- Ta–W–Sr–O glass (15 at.% Ta, 8.2 at.% W, 7.3 at.% Sr and 69.5 at.% O): ML-r2SCAN with HSE06's shift (remark: a learned potential made the glass; this method failed a lab check) predicted E_Tauc 4.45 eV
- Sr–Zr–O glass (28.8 at.% Sr, 14.2 at.% Zr and 57.1 at.% O): ML-r2SCAN with HSE06's shift (remark: a learned potential made the glass; this method failed a lab check) predicted E_Tauc 4.81 eV
- amorphous Ga29Bi29Sb5Se37: ML-r2SCAN with HSE06's shift (remark: a learned potential made the glass; this method failed a lab check) predicted E_Tauc 0.81 eV
- amorphous La48Y35Sr17 oxynitride with 39% N: ML-r2SCAN with HSE06's shift (remark: a learned potential made the glass; this method failed a lab check) predicted E_Tauc 2.74 eV